formula & theory & remark & n-type Schottky barrier height [eV] \\
\hline
RuSb on AlP(001) & ML-r²SCAN with HSE06 band edges & this method failed a lab check & 0.81 \\
HfN on top of InP (001) & ML-r²SCAN with HSE06 band edges & this method failed a lab check & 0.35 \\
Sc5Sn3 on top of 6H-SiC (000-1) & ML-r²SCAN with HSE06 band edges & this method failed a lab check & 0.80 \\
Zr3Au on top of CdTe (110) & ML-r²SCAN with HSE06 band edges & this method failed a lab check & -0.08 \\